# ML estimates for materials that may not exist (not calculations)

Q: What does ML-r2SCAN give for NaLu(SO<sub>4</sub>)<sub>2</sub> (P2<sub>1</sub>/m) (300 K)?
A: The lattice thermal conductivity along [001] is 1.24 W/(m·K).

Q: What does ML-r2SCAN give for manganese(III) fluoride (MnF<sub>3</sub>) (P321) (300 K)?
A: The lattice thermal conductivity along [001] is 3.9 W/(m·K).

Q: What does ML-r2SCAN give for lanthanum tungsten nitride (LaWN<sub>3</sub>) (C2/c) (300 K)?
A: The lattice thermal conductivity along [001] is 4.9 W/(m·K).

Q: What does ML-r2SCAN+rVV10 give for Ag<sub>2</sub>MgGeTe<sub>4</sub> (I-42m) (300 K)?
A: The lattice thermal conductivity along [001] is 0.75 W/(m·K).

Q: What does ML-r2SCAN give for K3Gd(AsO4)2 (P21/m) (at 300 K)?
A: The lattice thermal conductivity along [001] is 0.93 W/(m·K).

Q: What does ML-r2SCAN+rVV10 give for SmSCl (R-3m) (at 300 K)?
A: The lattice thermal conductivity along [001] is 0.93 W/(m·K).

Q: What does ML-r2SCAN give for Mg<sub>2</sub>OS (Cmc2<sub>1</sub>) (300 K)?
A: The lattice thermal conductivity along [001] is 10.2 W/(m·K).

Task: estimate the ML-r2SCAN+rVV10 result for Sr<sub>3</sub>AlSb<sub>3</sub> (Cmce) (300 K).
Answer: lattice thermal conductivity along [001] 1.55 W/(m·K)